Neither calculated nor measured, every value below is a machine-learned model's estimate of what the named method would find. Some random noise has been added.

We consider H occupying one Si site directly beside the N_Si substitutional defect in SiGe, ordered as zinc blende (the real alloy is random), for which the surrogate HSE06 binding energy (separated minus paired, all defects neutral) is about 1.4 eV.
The total binding energy that surrogate HSE06 assigns to the SnBe3V cluster in Si (remark: all defects neutral) is 5.4 eV.
Within the surrogate HSE06 approximation, the pair stabilization energy (energy saved by combining two neutral defects into a neutral complex) for a single Ni atom replacing Ge and one Cd atom in place of a host Ge atom on neighbouring sites in germanium takes the value 0.8 eV.
Within the surrogate HSE06 approximation, the pairing energy (isolated neutral defects minus neutral pair, positive if bound) for N at a site normally held by Ge next to substitutional Ta on the Si site in SiGe, ordered as zinc blende (the real alloy is random) takes the value 2.7 eV.
The surrogate HSE06 result for the binding energy (drop in energy from two distant neutral defects to one neutral pair) of a single Co atom replacing Ge adjacent to Li occupying one Ge site in SiGe, ordered as zinc blende (the real alloy is random) is 0.59 eV.
With exchange and correlation described by surrogate HSE06, the pair dissociation energy (energy needed to split the neutral pair into isolated neutral defects) for the C-on-Ge substitution immediately neighbouring Ba occupying one Ge site in Ge (Fd-3m) is 1.2 eV.
